Learned estimates of DFT results

ML-r2SCAN + SOC run on In4S3Cl3 [P-31m] finished: spin splitting ΔEVB = 0.00 meV
ML-r2SCAN + SOC run on PtCaO3 [Pnma] finished: spin splitting ΔEVB = 0.00 meV
ML-r2SCAN + SOC run on W2YbAgO8 [P-3m1] finished: spin splitting ΔEVB = 0.00 meV
ML-r2SCAN + SOC run on NaKCs2Se2 [Ibam] finished: spin splitting ΔEVB = 0.00 meV
ML-r2SCAN + SOC run on La3AgSiSe7 [P-1] finished: spin splitting ΔEVB = 11.78 meV
ML-r2SCAN + SOC run on TiSc2O5 [C2/c] finished: spin splitting ΔEVB = 0.00 meV
ML-r2SCAN + SOC run on ordered Mg0.5Cd0.5Te [Pm] finished: spin splitting ΔEVB = 0.11 meV
ML-r2SCAN + SOC run on BrH4BrO3 [P-42_1m] finished: spin splitting ΔEVB = 1.01 meV
ML-r2SCAN + SOC run on C16H15N3OS [P-1] finished: spin splitting ΔEVB = 0.00 meV
ML-r2SCAN + SOC run on C13H14FVO6 [P-1] finished: spin splitting ΔEVB = 0.00 meV
ML-r2SCAN + SOC run on LaIClF [R3m] finished: spin splitting ΔEVB = 0.31 meV
ML-r2SCAN + SOC run on O28H24N2Se2 [P-1] finished: spin splitting ΔEVB = 0.00 meV
ML-r2SCAN + SOC run on C18H11FN2O [P-1] finished: spin splitting ΔEVB = 0.00 meV
ML-r2SCAN + SOC run on sodium hexahydroxyplatinate(IV) (Na2Pt(OH)6) [P-3] finished: spin splitting ΔEVB = 0.00 meV
ML-r2SCAN + SOC run on CuGa3Ge2N2O5 [Pbcn] finished: spin splitting ΔEVB = 0.00 meV
ML-r2SCAN + SOC run on C8H8CdN6Sn2 [P2_1/c] finished: spin splitting ΔEVB = 0.00 meV